Surrogate-model predictions

Task: estimate the ML-estimated HSE06 result for interstitial Cu next to interstitial Mn in monoclinic HfO2 (remark: shallow levels aren't counted).
Answer: position of the +3/+2 level above the VBM 2.44 eV

Q: What does ML-HSE06 give for Te at a site normally held by O paired with Sc on the Zr sublattice at nearest-neighbour distance in monoclinic ZrO2 (remark: shallow levels aren't counted)?
A: The ε(+1/-1) above the valence band maximum is 2.23 eV.